Machine-learning estimates, not calculations

Formula & Space group & System & Method & Result \\
\hline
Y2O3 & Ia-3 & As hopping via vacancies, bixbyite, on O's site, paired with a vacancy of O, charge +1 & surrogate r2SCAN & hopping barrier for long-range diffusion 2.22 eV \\
Au & - & Au-site Y with an adjacent Au vacancy, fcc & ML-r2SCAN & migration energy 1.06 eV \\
tetragonal ZrO2 & - & La interstitial [+3] & ML-predicted HSE06 & migration barrier 2.5 eV \\
ZnSe & - & -1 state of Au interstitial, zinc-blende & estimated r2SCAN & migration enthalpy 0.75 eV \\
Cu2O & Pn-3m & nitrogen migration by the interstitial mechanism, cuprite, charge -3 & estimated HSE06 & migration barrier 1.25 eV \\
Ga2O3 & C2/m & interstitial He diffusion, β-phase, charge 0 & surrogate HSE06 & migration barrier 0.44 eV \\
AlAs & F-43m & +1 state of the interstitial Ga atom, zinc-blende & estimated HSE06 & kinetic barrier to long-range diffusion 1.18 eV \\
MoS2 & P63/mmc & F migration by the interstitial mechanism, bulk 2H, charge +1 & ML-predicted HSE06 & activation energy for migration 1.65 eV \\